* monoclinic CaCoC₂O₆ (C2/c), temp. 300 K: ML-r2SCAN+U isotopically pure lattice thermal conductivity 4.3 W/(m K)
* amorphous Si–Mg–La–O–N (18.1 at.% Si, 18.5 at.% Mg, 6.5 at.% La, 42.1 at.% O and 14.8 at.% N): ML-DFT (r2SCAN) (remark: a learned potential made the glass) formation energy -2.54 eV/atom
* Zn₀.₃₇₅Cd₀.₆₂₅Se/InAs₀.₁₈₇₅P₀.₈₁₂₅ heterojunction (substrate: InP(001)): ML-HSE06 + spin-orbit coupling (remark: this method failed a lab check) hole barrier from the first layer into the second -0.45 eV
* Pnma YF3(010) on Fd-3m MgAl2O4(110): ML-r2SCAN+rVV10 with HSE06 band edges valence offset (film less substrate) -2.83 eV
* monoclinic Ba₂Ti₃F₁₀ (C2/m): ML-r2SCAN+U formation energy -3.70 eV/atom
* monoclinic Ca₃Pt₃Ga₈ (C2/m): ML-hybrid DFT (HSE06) estimated band gap 0.00 eV
* cubic NbWZn₄ (F-43m), (111) slab: an ML model of the study of adsorption in HSE06 (starting from r2SCAN's structures) adsorption energy of N by HSE06 -1.59 eV
* orthorhombic scandium orthotantalate (Pbcn), neutral vacant scandium site (VSc), scandium-rich environment: ML-DFT (r2SCAN) formation energy 14.42 eV
* tetragonal ordered In₀.₈Ga₀.₂Sb (I-4): ML-hybrid DFT (HSE06) estimated band gap 0.44 eV
* tetragonal ZrPd₂Sn₅ (I4/mmm), (114) slab: ML-DFT (r2SCAN) work function 4.31 eV
* La2RuRh (P4/mmm), (114) surface: ML-DFT (r2SCAN) work function 2.71 eV
* rhombohedral HfTi₂Fe₂ (R-3m), (0001) slab: ML-DFT (r2SCAN) adsorption energy of O by r2SCAN -3.04 eV